| formula | space group | system | theory | remark | (0/+) level relative to the valence band maximum [eV] |
|---|---|---|---|---|---|
| Cu₂In₂Se₃S | C2, #5 | point defect F_{S} | ML-HSE06 | further charges may be stable | 0.90 |